Estimated by a model fitted to DFT

{"formula": "TbMg(110) on top of Ni5Ge3(100)", "xc": "ML-r2SCAN+rVV10", "work of separation [J/m^2]": 3.1}
{"formula": "ScPdSb(100) on top of CdTe(110)", "xc": "ML-r2SCAN+rVV10", "work of separation [J/m^2]": 0.9}